Machine-learning estimates (not simulated directly)

Calculations on Sr2(HF)2(AsF6)(HF2)2F [#95] with ML-r²SCAN shifted to the HSE06 gap yield a reciprocal dispersive power of 113.

Calculations on Mg2Mn3NbO12 [#12] with ML-r²SCAN+U shifted to the HSE06 gap yield a reciprocal dispersive power of 8.3.

Calculations on K2AgScI6 [#14] with ML-r²SCAN+rVV10 shifted to the HSE06 gap yield a reciprocal dispersive power of 11.4.

With ML-r²SCAN shifted to the HSE06 gap, we obtain for KYW2O8 [#82] a reciprocal dispersive power of 36.2.

Calculations on Au2H7O2N3 [P-1] with ML-r²SCAN+rVV10 shifted to the HSE06 gap yield a reciprocal dispersive power of 12.5.

With ML-r²SCAN shifted to the HSE06 gap, we obtain for Ba3GaCl9 [#62] a reciprocal dispersive power of 44.1.

Calculations on C8H16Cl5TaAl2 [#2] with ML-r²SCAN+rVV10 shifted to the HSE06 gap yield a reciprocal dispersive power of 20.4.

Calculations on Rb5Ti2Si2O9(PO4) [P-1] with ML-r²SCAN shifted to the HSE06 gap yield a reciprocal dispersive power of 41.8.

With ML-r²SCAN shifted to the HSE06 gap+SOC, we obtain for Ag3BiBr6 [#5] a reciprocal dispersive power of 7.1.

With ML-r²SCAN shifted to the HSE06 gap, we obtain for La2MnO2Se2 [#115] a reciprocal dispersive power of 13.8.

With ML-r²SCAN shifted to the HSE06 gap, we obtain for La2SiO3S2 [#87] a reciprocal dispersive power of 22.5.

Calculations on C12H12Br2ZnN8S8 [#12] with ML-r²SCAN+rVV10 shifted to the HSE06 gap yield a reciprocal dispersive power of 16.3.

With ML-r²SCAN+rVV10 shifted to the HSE06 gap, we obtain for Zn14H14IP3O3S [#2] a reciprocal dispersive power of 13.5.

Calculations on B19H14NP [#2] with ML-r²SCAN+rVV10 shifted to the HSE06 gap yield a reciprocal dispersive power of 20.7.

Calculations on Cs2K3NaBr6 [C2/m] with ML-r²SCAN+rVV10 shifted to the HSE06 gap yield a reciprocal dispersive power of 37.7.

With ML-r²SCAN+rVV10 shifted to the HSE06 gap, we obtain for CsUO3Br [#11] a reciprocal dispersive power of 19.8.

With ML-r²SCAN shifted to the HSE06 gap, we obtain for NaPdIO6 [#149] a reciprocal dispersive power of 13.4.

Calculations on Zn4Fe2O7 [#12] with ML-r²SCAN shifted to the HSE06 gap yield a reciprocal dispersive power of 14.0.

Calculations on K2SiO2(NH2)2 [P21/c] with ML-r²SCAN shifted to the HSE06 gap yield a reciprocal dispersive power of 58.2.

Calculations on Cs2(H3TaO4)(SO4) [#14] with ML-r²SCAN shifted to the HSE06 gap yield a reciprocal dispersive power of 49.4.

With ML-r²SCAN shifted to the HSE06 gap, we obtain for Rb5BiMo4O16 [#15] a reciprocal dispersive power of 28.0.

With ML-r²SCAN shifted to the HSE06 gap, we obtain for K3CrH7 [#42] a reciprocal dispersive power of 29.2.

With ML-r²SCAN+U shifted to the HSE06 gap, we obtain for Cs2RbCe3Ag6Br18 [#1] a reciprocal dispersive power of 33.2.

Calculations on RbTlBeBr4 [#11] with ML-r²SCAN+rVV10 shifted to the HSE06 gap yield a reciprocal dispersive power of 27.4.